# Learned estimates of DFT results for real and hypothetical materials (not first-principles results)

GaP/GaP0.75As0.25 heterostructure, coherently strained to (001)-oriented In0.0625Al0.9375As
functional: ML-HSE06 with spin–orbit coupling
remark: this method failed a lab check
conduction band offset E_c(GaAs0.25P0.75) − E_c(GaP): 0.13 eV

In0.0625Al0.125Ga0.8125N/Mg0.25Cd0.125Zn0.625O heterostructure, coherently strained to (0001)-oriented AlN
functional: ML-HSE06 with spin–orbit coupling
remark: this method failed a lab check
conduction band offset E_c(Mg0.25Cd0.125Zn0.625O) − E_c(In0.0625Al0.125Ga0.8125N): -0.38 eV

In0.375Al0.625P/GaAs0.375P0.625 on InP(001)
functional: ML-HSE06 with spin–orbit coupling
remark: this method failed a lab check
conduction band offset E_c(GaAs0.375P0.625) − E_c(In0.375Al0.625P): -0.09 eV

Ga0.875In0.125As/In0.3125Al0.5625Ga0.125P heterostructure, coherently strained to (001)-oriented InP
functional: ML-HSE06 with spin–orbit coupling
remark: this method failed a lab check
conduction band offset E_c(In0.3125Al0.5625Ga0.125P) − E_c(In0.125Ga0.875As): 0.42 eV

MgSe0.4375S0.5625/Ga0.9375Al0.0625As heterostructure, coherently strained to (001)-oriented InP
functional: ML-HSE06 with spin–orbit coupling
remark: this method failed a lab check
conduction band offset E_c(Al0.0625Ga0.9375As) − E_c(MgS0.5625Se0.4375): -0.76 eV

GaAs/In0.3125Al0.5Ga0.1875As0.25P0.75 heterostructure, coherently strained to (001)-oriented GaP
functional: ML-HSE06 with spin–orbit coupling
remark: this method failed a lab check
conduction band offset E_c(In0.3125Al0.5Ga0.1875As0.25P0.75) − E_c(GaAs): -0.29 eV

Al0.875In0.125N/GaN heterostructure, coherently strained to (10−10)-oriented Al0.1875Ga0.8125N
functional: ML-HSE06 with spin–orbit coupling
remark: this method failed a lab check
conduction band offset E_c(GaN) − E_c(In0.125Al0.875N): -0.50 eV

Cd0.6875Zn0.3125Se/Ga0.5In0.5As heterostructure, coherently strained to (001)-oriented InP
functional: ML-HSE06 with spin–orbit coupling
remark: this method failed a lab check
conduction band offset E_c(In0.5Ga0.5As) − E_c(Zn0.3125Cd0.6875Se): -0.12 eV

Al0.125Ga0.875As0.5P0.5/AlP0.0625As0.9375 heterostructure, coherently strained to (001)-oriented GaAs
functional: ML-HSE06 with spin–orbit coupling
remark: this method failed a lab check
conduction band offset E_c(AlAs0.9375P0.0625) − E_c(Al0.125Ga0.875As0.5P0.5): -0.19 eV

In0.5Ga0.5As0.375P0.625/GaAs on InAs(001)
functional: ML-HSE06 with spin–orbit coupling
remark: this method failed a lab check
conduction band offset E_c(GaAs) − E_c(In0.5Ga0.5As0.375P0.625): -0.14 eV

In0.625Al0.375As0.6875P0.3125/Al0.875In0.125Sb heterostructure, coherently strained to (001)-oriented AlP
functional: ML-HSE06 with spin–orbit coupling
remark: this method failed a lab check
conduction band offset E_c(In0.125Al0.875Sb) − E_c(In0.625Al0.375As0.6875P0.3125): -0.24 eV

Ge0.75Si0.25/Ge0.625Si0.375 heterostructure, coherently strained to (110)-oriented Si
functional: ML-HSE06 with spin–orbit coupling
remark: this method failed a lab check
conduction band offset E_c(Si0.375Ge0.625) − E_c(Si0.25Ge0.75): 0.01 eV

Ge/GaSb0.125As0.875 heterostructure, coherently strained to (001)-oriented Si0.75Ge0.25
functional: ML-HSE06 with spin–orbit coupling
remark: this method failed a lab check
conduction band offset E_c(GaAs0.875Sb0.125) − E_c(Ge): -0.06 eV

GaSb0.6875As0.3125/Al0.625In0.375As heterostructure, coherently strained to (001)-oriented Al0.4375Ga0.5625As
functional: ML-HSE06 with spin–orbit coupling
remark: this method failed a lab check
conduction band offset E_c(In0.375Al0.625As) − E_c(GaAs0.3125Sb0.6875): 0.04 eV

Al0.625Ga0.375As0.4375P0.5625/InAs on In0.8125Ga0.1875As0.3125P0.6875(001)
functional: ML-HSE06 with spin–orbit coupling
remark: this method failed a lab check
conduction band offset E_c(InAs) − E_c(Al0.625Ga0.375As0.4375P0.5625): -0.66 eV

Ge0.4375Si0.5625/Ge heterostructure, coherently strained to (001)-oriented Si0.875Ge0.125
functional: ML-HSE06 with spin–orbit coupling
remark: this method failed a lab check
conduction band offset E_c(Ge) − E_c(Si0.5625Ge0.4375): 0.24 eV

InSb0.0625As0.9375/AlP heterostructure, coherently strained to (001)-oriented InP
functional: ML-HSE06 with spin–orbit coupling
remark: this method failed a lab check
conduction band offset E_c(AlP) − E_c(InAs0.9375Sb0.0625): 0.44 eV

Ga0.1875In0.8125As/In0.1875Al0.8125As0.125Sb0.875 heterostructure, coherently strained to (001)-oriented In0.875Al0.125As
functional: ML-HSE06 with spin–orbit coupling
remark: this method failed a lab check
conduction band offset E_c(In0.1875Al0.8125As0.125Sb0.875) − E_c(In0.8125Ga0.1875As): 1.28 eV

GaAs0.3125Sb0.6875/AlAs on InP(001)
functional: ML-HSE06 with spin–orbit coupling
remark: this method failed a lab check
conduction band offset E_c(AlAs) − E_c(GaAs0.3125Sb0.6875): -0.03 eV

GaSb0.9375P0.0625/In0.75Al0.25As0.3125P0.6875 heterostructure, coherently strained to (001)-oriented InP
functional: ML-HSE06 with spin–orbit coupling
remark: this method failed a lab check
conduction band offset E_c(In0.75Al0.25As0.3125P0.6875) − E_c(GaP0.0625Sb0.9375): -0.36 eV

Ga0.8125Al0.1875Sb/AlSb0.75As0.25 heterostructure, coherently strained to (001)-oriented InP
functional: ML-HSE06 with spin–orbit coupling
remark: this method failed a lab check
conduction band offset E_c(AlAs0.25Sb0.75) − E_c(Al0.1875Ga0.8125Sb): -0.08 eV

Ge0.90625Si0.09375/GaAs heterostructure, coherently strained to (001)-oriented GaAs
functional: ML-HSE06 with spin–orbit coupling
remark: this method failed a lab check
conduction band offset E_c(GaAs) − E_c(Si0.09375Ge0.90625): -0.01 eV

GaP0.1875As0.8125/Al0.8125Ga0.1875As0.4375P0.5625 heterostructure, coherently strained to (001)-oriented Al0.0625Ga0.9375P
functional: ML-HSE06 with spin–orbit coupling
remark: this method failed a lab check
conduction band offset E_c(Al0.8125Ga0.1875As0.4375P0.5625) − E_c(GaAs0.8125P0.1875): -0.45 eV

Ge0.34375Si0.65625/InP heterostructure, coherently strained to (001)-oriented Si0.375Ge0.625
functional: ML-HSE06 with spin–orbit coupling
remark: this method failed a lab check
conduction band offset E_c(InP) − E_c(Si0.65625Ge0.34375): 0.16 eV